Rough figures, taken from calculations and perturbed at random.

The approximate r²SCAN (VASP, relaxed) result for the ΔE_seg (bulk reference) of P in a void of the film (site 2, with 2 Ti, 3 Ge and 2 Si as neighbours) at a contact of amorphous Ti0.50(Si,Ge)0.50 on Si0.5Ge0.5, sample 21 is -1.6 eV.
For interstitial arsenic diffusion in zinc-blende BN (q = -1), we find the approximate r2SCAN barrier to long-range migration in three dimensions to be about 6.94 eV.
Approximate HSE06 predicts the E_bind (positive means attraction) for neutral pair from neutral constituents for C on Si's site next to interstitial F in zinc-blende SiGe (F-43m, an ordered alloy) (remark: the host may rearrange around C_Si–F_i(0); C_Si(0) can rearrange into a lower defect; F_i can rearrange into a lower defect) to be about 0.1 eV.
[approximate HSE06 + spin-orbit coupling] The ΔE_seg (bulk reference) for wide sample 6 of the contact of amorphous Ti0.50(Si,Ge)0.50 on Si0.5Ge0.5 with Ge replaced by As at plane 4, site 6 (2 Ge and 2 Si neighbours) is -0.84 eV.
For S for Ge in the film (site 2, with 2 Ti, 2 Ge and 2 Si as neighbours) at a contact of amorphous Ti0.50(Si,Ge)0.50 on Si0.5Ge0.5, sample 20 (remark: the film changed), the approximate HSE06 + spin-orbit coupling ΔE_seg (bulk reference) is about -2.30 eV.
System: the V_B–H_i complex in c-BN; functional: approximate r2SCAN; E_bind (positive means attraction) for V_B′ + H_i• ⇌ (V_B-H_i)×: about 4.6 eV.
According to approximate HSE06, the E_bind (positive means attraction) for O_As′ + Si_Ga• + 2 e⁻ ⇌ (O_As-Si_Ga)′′ for the O_As–Si_Ga complex in zinc-blende GaAs (remark: O_As–Si_Ga(-2) has rearranged away from the named sites; the host may rearrange around O_As(-1)) equals about 1.1 eV.
The energy to transfer the dopant from the Al0.25Ga0.75N interior to the interface for Sc in place of Al or Ga at the interface of Al0.25Ga0.75N on GaN(0001) (2.85×10¹⁴ per cm²), according to approximate r2SCAN, is about 0.00 eV.
The approximate r²SCAN with HSE06 band edges result for the hole injection barrier of Nb5Si3 on AlN(000-1) (remark: this method failed its lab check) is 3.1 eV.
For reference, the approximate r²SCAN with HSE06 band edges electron injection barrier for the IrTe2/Si(110) contact (remark: this method failed its lab check) is 0.3 eV.
Approximate r²SCAN+rVV10 with HSE06 band edges | monolayer MoxW1−xTe2 (x = 0.5) stacked on monolayer ZrS2 (remark: unreliable, as it has next to no gap) | conduction band offset ΔE_c (positive if lower in ZrS2) | about 1.2 eV
Within approximate r2SCAN, the impurity-vacancy binding energy (positive for attraction) for vacancy-mediated ruthenium diffusion on the niobium sublattice in bcc Nb comes to 0.26 eV.
In the approximate HSE06 description of the Li interstitial at the interface between Si0.5Ge0.5 and the Ge(001) substrate (1.55×10¹⁴ atoms/cm²) (remark: the alloy is an ordered stand-in), the ΔE (interstitial in Ge bulk minus main interface site) is 0.1 eV.
